Surrogate-model predictions for materials that may not exist (not calculations)

Q: What does ML-r²SCAN give for In3Ag4MgHg2 in P-4m2, tetragonal?
A: The absorptive part of the interband relative permittivity at 3 eV is 6.8.

Q: What does ML-r²SCAN give for AlPdLa2 in Amm2, orthorhombic?
A: The v_m is 1.5 km/s.

Task: estimate the ML-r2SCAN+SOC result for Tc2HgO8 in P-3, trigonal.
Answer: E_g (r2SCAN+SOC) 2.8 eV

Q: What does ML-r²SCAN give for BaYMg17 in R3m?
A: The DOS at E_F is 0.46 per eV per atom.